Approximate values from a learned model for possibly hypothetical materials

| formula | space group | functional | predicted bandgap [eV] |
|---|---|---|---|
| La$_{3}$SiBr$_{5}$ | C2/m | ML-HSE06 | 0.8 |
| Tl$_{6}$HgTe$_{4}$ | P6$_{3}$mc | ML-DD-RSH-CAM with spin-orbit coupling | 0.5 |
| Ca2ScTaSi2O10 | #2 | ML-PBE0 | 6.7 |
| Sr$_{3}$Zr$_{2}$Nb$_{2}$O$_{12}$ | R$\bar{3}$m | ML-HSE06 | 3.8 |